Surrogate-model predictions for real and hypothetical materials (not simulated directly).

At the ML-r²SCAN level, tetragonal InPd2Sb2 (P4/mmm, tetragonal) shows an interband ε2 at 0.75 eV of 54.
At the ML-r²SCAN level, orthorhombic BaHfP2 (Cmmm, orthorhombic) shows an interband ε2 at 0.75 eV of 2.93.
According to ML-r²SCAN, tetragonal AgCuGa5 (P4/mmm, tetragonal) has an interband ε2 at 0.75 eV of 75.
At the ML-r²SCAN+rVV10 level, tetragonal Np8Sb5Se (I-4, tetragonal) shows an interband ε2 at 0.75 eV of 25.3.
At the ML-r²SCAN level, HfZrTiVRuRh (P4mm) shows an interband ε2 at 0.75 eV of 46.2.
According to ML-r²SCAN, tetragonal CaPt2GeNi (P4/nmm, tetragonal) has an interband ε2 at 0.75 eV of 52.
At the ML-r²SCAN level, hexagonal LaPd3Al2 (P6/mmm, hexagonal) shows an interband ε2 at 0.75 eV of 35.2.
According to ML-r²SCAN, tetragonal SrIrCuGaSn (P4/nmm, tetragonal) has an interband ε2 at 0.75 eV of 35.3.